Estimates, from a fitted model

Columns: ML-estimated fundamental gap [electron volts]; ML-estimated thermal conductivity λ [W/(cm K)]; ML-estimated melting point [K]; ML-estimated volume per atom [Å^3]
CaMg$_{1.78}$N$_{2}$Zn$_{0.22}$, 3.06 0.048 1639 13.43
W$_{4}$TmTe$_{8}$, 0.15 0.017 1620 25.3
CrLa$_{3}$Na$_{3}$Rb$_{9}$Cl$_{24}$, 3.93 0.0065 956 30.5
Sr$_{2}$Ni$_{0.9}$Zn$_{0.1}$TeO$_{6}$, 3.88 0.026 1859 12.33
Lu$_{0.71}$Tm$_{0.29}$VO$_{4}$, 3.65 0.062 1988 12.92
Zr$_{4}$Cu$_{3}$SrO$_{12}$, 2.05 0.032 2076 11.52
Fe(NOS)2, 2.39 0.035 626 16.86
Ge0.99Si0.01S2, 3.54 0.043 1100 24.6
Sb$_{1.9}$Cr$_{0.1}$S$_{3}$, 1.42 0.011 841 24.0
Mg$_{2}$BaGe$_{2}$O$_{7}$, 5.13 0.025 1682 14.08
In$_{0.23}$Ga$_{0.77}$As, 1.11 0.10 1315 23.7
Ga$_{3}$TlCs$_{2}$Ge$_{4}$S$_{14}$, 2.91 0.0071 1011 26.1
H$_{4}$Pb$_{3}$As$_{4}$Br$_{4}$N$_{4}$, 2.48 0.009 672 19.78
CuAs0.98Ge0.02S, 1.13 0.029 948 19.46
NdSbO$_{4}$, 3.99 0.048 1990 13.46
SnGe$_{0.9}$Si$_{0.1}$S$_{3}$, 2.26 0.013 895 24.7
NiLi$_{2}$GeS$_{4}$, 1.76 0.030 1181 19.00
GaSb$_{0.91}$Bi$_{0.09}$ (F$\bar{4}$3m), 0.46 0.09 877 28.8
Rb$_{2}$PbBr$_{5.94}$Hg$_{0.06}$, 2.14 0.0042 725 34.9
Ni$_{2}$La$_{2}$Se$_{2}$O$_{3}$ (I4/mmm), 0.91 0.027 1770 16.37
CsSnCl0.25Br2.75, 1.85 0.0045 711 38.3
YbP$_{2}$BiO$_{8}$, 3.50 0.027 1601 12.87
Hf$_{0.9}$Zr$_{0.1}$O$_{2}$, 5.53 0.050 2731 11.42
Mg$_{6}$S$_{5}$Se, 4.89 0.037 1905 18.16
Fe$_{3}$Zn$_{2}$KO$_{7}$, 1.91 0.045 1550 12.53
Sc$_{4}$H$_{19}$Cs$_{19}$Hg$_{7}$N$_{4}$S$_{19}$, 2.61 0.0045 757 24.6
ZrO$_{3}$, 4.65 0.069 1828 11.56
TlCl3, 3.41 0.0077 437 28.7
Ca0.4Pb1.6Ti4O9F2, 3.14 0.016 1544 12.22
Sr$_{2}$SbCoO$_{6}$, 2.13 0.032 1890 12.24
SmIn₃Mo₆Se₃S₁₅, 1.11 0.030 1329 20.8
Sc2Ge6H16Se4N4O15, 3.55 0.014 819 12.11